Values estimated by a neural network for materials that may not exist

With ML-HSE06, we obtain for Ca4HgTe5 (R-3m) an ε$_{∞}$ of 7.3.